Calculated results with some random noise added

formula, space group, system, functional, remark, result
polar orthorhombic HfO2, -, Zr_Hf substitutional defect directly beside a vacancy on the O sublattice, approximate HSE06, -, +2/+1 ionization level above the VBM 4.11 eV
4H-SiC, P63mc, nearest-neighbour pair of an extra C atom between lattice sites and F at an interstitial site, approximate HSE06, the host may rearrange around C_i–F_i(+1); the host may rearrange around C_i–F_i(0), location of ε(+1/0) above the valence band edge 1.16 eV
α-Al2O3, -, one C atom in place of a host Al atom directly beside one Zn atom in place of a host Al atom, approximate HSE06, C_Al–Zn_Al(-3) has rearranged away from the named sites; the host may rearrange around C_Al–Zn_Al(-3); C_Al–Zn_Al(-6) has rearranged away from the named sites; the host may rearrange around C_Al–Zn_Al(-6); C_Al–Zn_Al(-6) may not be converged, location of ε(-3/-6) above the valence band edge 6.81 eV
monoclinic ZrO2, -, complex of substitutional C on the O sublattice and Nb on the Zr site, approximate HSE06, the host may rearrange around C_O–Nb_Zr(+5); C_O–Nb_Zr(+5) may not be converged, energy of the +5/+3 transition above the valence band top 2.02 eV